Properties predicted by machine learning for possibly hypothetical materials (not first-principles results)

[ML-r2SCAN+rVV10] Ba2 Bi1 Fe1 O5 (space group Pnma), Ba_Bi–Bi_Ba double antisite, charge: 0: defect formation energy E_form of a closely spaced antisite pair = 1.81 eV
[ML-r2SCAN+rVV10 with HSE06 band edges] L12 VRh3(110)/tetragonal SrWO4(001) interface, lattice match 4 (remark: this method failed a lab check): electron injection barrier = 1.43 eV